Values estimated by a neural network for possibly hypothetical materials.

[ML-r²SCAN] W₂V₂O₁₁ in No. 19, (110) slab: height of occupied surface states above the valence-band maximum (VBM) = 0.371 eV
[ML-r²SCAN] CuLaKH₅ in No. 40, (320) slab: height of occupied surface states above the valence-band maximum (VBM) = 0.193 eV
[ML-r²SCAN] Rb2SrZn2O4 in P1, (011) surface: height of occupied surface states above the valence-band maximum (VBM) = 0.292 eV
[ML-r2SCAN+U] Fe₂W₃O₁₂ in No. 14, (010) slab: height of occupied surface states above the valence-band maximum (VBM) = 0.66 eV
[ML-r2SCAN+U] FeCsAs₂O₇ in No. 14, (110) slab: height of occupied surface states above the valence-band maximum (VBM) = 0.327 eV
[ML-r²SCAN] NaYbO₂ in No. 166, (01-15) slab: height of occupied surface states above the valence-band maximum (VBM) = 0.145 eV
[ML-r2SCAN+rVV10] Ag₄Ga₃InZn₈Se₁₆ in No. 2, (011) slab: height of occupied surface states above the valence-band maximum (VBM) = 0.226 eV
[ML-r²SCAN] PdCd₂F₈ in No. 12, (201) slab: height of occupied surface states above the valence-band maximum (VBM) = 0.401 eV
[ML-r²SCAN] BiAgOSe in No. 129, (102) slab: height of occupied surface states above the valence-band maximum (VBM) = 0.370 eV
[ML-r²SCAN] Tl₂C₃N₆ in No. 12, (001) slab: height of occupied surface states above the valence-band maximum (VBM) = 0.165 eV
[ML-r²SCAN] In₂Ge₂Se₇ in No. 92, (100) slab: height of occupied surface states above the valence-band maximum (VBM) = 0.295 eV
[ML-r²SCAN] Ca3Be4Zn3O10 in Pna21, (100) surface: height of occupied surface states above the valence-band maximum (VBM) = 0.275 eV